Estimated by a model fitted to DFT

monoclinic HfO2, W_Hf-W_Hf complex; ML-HSE06 (remark: shallow levels aren't counted); transition level above valence band (+2/+1) 3.28 eV
monoclinic ZrO2, empty O lattice site directly beside a single Na interstitial; ML-predicted HSE06; binding energy (positive if they attract) (Fermi level at mid-gap) -0.09 eV
4H-SiC, mobile interstitial Mn carrying total charge +1; surrogate HSE06; migration barrier 2.95 eV
theta-Al2O3, Be interstitial beside Fe on the Al site; ML-estimated HSE06; binding energy (positive if they attract) (Fe_Al(-2) + Be_i(0) → Fe_Al–Be_i(-2)) 0.85 eV